Surrogate-model predictions

Task: estimate the ML-HSE06 result for the Cr_i defect with an extra Li atom between lattice sites as its nearest neighbour in β-Si3N4 (remark: shallow levels aren't counted).
Answer: thermodynamic +2/+1 level above the valence band 2.58 eV

Q: What does ML-estimated HSE06 give for the Zr_Hf-Hf_i pair in monoclinic HfO2?
A: The binding energy (attraction positive) for Zr_Hf(0) + Hf_i(+4) → Zr_Hf–Hf_i(+4) is 0.22 eV.

Q: What does ML-r2SCAN give for the +3 state of Sb atom at an interstitial site in zinc-blende BAs?
A: The diffusion barrier is 2.73 eV.

Task: estimate the ML-predicted HSE06 result for C on N's site next to interstitial Cl in alpha-GaN.
Answer: energy released by the reaction C_N(+1) + Cl_i(+1) → C_N–Cl_i(+2) 1.06 eV

Q: What does estimated r2SCAN give for C substituting Al and migrating via a Al vacancy in the -2 charge state in AlAs (zinc-blende)?
A: The activation energy for migration is 2.61 eV.

Task: estimate the ML-predicted HSE06 result for a complex of F at a site normally held by O and one Fe atom in an interstitial position at nearest-neighbour separation in quartz-type GeO2.
Answer: defect-pair binding energy for F_O(+1) + Fe_i(0) → F_O–Fe_i(+1) 0.85 eV

Task: estimate the surrogate HSE06 result for Si occupying one In site and the Mn interstitial side by side in bixbyite In2O3 (remark: shallow levels aren't counted).
Answer: +4/+3 level relative to the VBM 1.06 eV

Q: What does estimated HSE06 give for a complex of Nb in place of one Zn atom and a missing O atom in crystalline InGaZnO4, with Ga and Zn ordered in rows (remark: shallow levels aren't counted)?
A: The +5/+3 charge-state transition energy above the VBM is 1.69 eV.